Y2Gd2O4SF2 [I4/mmm]; ML-HSE06; energetic preference for ferromagnetism over the lowest-lying alternative ordering: -3 meV per magnetic atom
Mn2Tl3Cl7 [I4/mmm]; ML-r2SCAN+U; stiffness matrix element C12: 20 GPa